Calculated results with some random noise added

According to approximate HSE06, the Al_Hf-Lu_Hf complex in monoclinic HfO2 has a Fermi-level-dependent binding energy at mid-gap of -0.01 eV.